compound & theory & remark & static dielectric constant \\
\hline
amorphous B60Ni29O11 at 2.838 g/cm³ & ML-r2SCAN & a learned potential made the glass & 16.4 \\